Surrogate-model predictions

surrogate HSE06 run on cubic CaF₂, boron–vacancy defect pair (B_Ca–v_Ca) finished: E_bind (B_Ca¹⁻ + v_Ca²⁻ ⇌ (B_Ca–v_Ca)³⁻, positive = bound) = -0.28 eV
estimated r²SCAN run on 4H-SiC (P6₃mc), diffusion of interstitial phosphorus, +1 charge state finished: migration barrier = 1.61 eV
surrogate HSE06 run on zinc-blende ZnS (F-43m), La on Zn's site next to interstitial Ni finished: E_bind (neutral pair from neutral constituents, positive = bound) = 0.14 eV
ML-estimated HSE06 run on wurtzite GaN (P63mc), Sc on Ga's site next to interstitial Mn (remark: shallow levels aren't counted) finished: trap level E_t − E_v (1+/0) = 2.29 eV
estimated HSE06 run on rutile TiO₂ (P4₂/mnm), migration of the Mo_Ti–v_Ti pair, -2 charge state finished: migration barrier = 2.35 eV
ML-HSE06 run on HfSiO4 (I41/amd), Al on Si's site next to O on Hf's site (remark: shallow levels aren't counted) finished: trap level E_t − E_v (3-/4-) = 5.27 eV
ML-HSE06 run on α-quartz SiO2 (P3221), Ba on Si's site next to Zr on Si's site finished: E_bind (Ba_Si²⁺ + Zr_Si⁰ ⇌ (Ba_Si–Zr_Si)²⁺, positive = bound) = 0.84 eV
ML-r²SCAN run on rutile GeO₂ (P4₂/mnm), diffusion of interstitial molybdenum, neutral finished: migration barrier = 1.37 eV